ML-DFT-r2SCAN gives InNi6Ir6Rh6C (P-6m2) a Re(ε) at 633 nm of -16.1. ML-DFT-r2SCAN gives Ru4Ni3Fe4VTi4 (P-43m) a Re(ε) at 633 nm of 7.4. ML-DFT-r2SCAN predicts that LaPd2GaB (P4/nmm) has a Re(ε) at 633 nm of -5.8. ML-DFT-r2SCAN predicts that Ti5NbN4 (Fm-3m) has a Re(ε) at 633 nm of -7.7. ML-DFT-r2SCAN predicts that Ga4RhNi (I4_1/amd) has a Re(ε) at 633 nm of -10.3. ML-DFT-r2SCAN predicts that Os7HgSn4Zn14 (P4_2mc) has a Re(ε) at 633 nm of 10.8. ML-DFT-r2SCAN predicts that Ag4RuTi5 (P4/mmm) has a Re(ε) at 633 nm of -0.9. ML-DFT-r2SCAN predicts that Au12SnTi18N12 (I-4) has a Re(ε) at 633 nm of -1.2.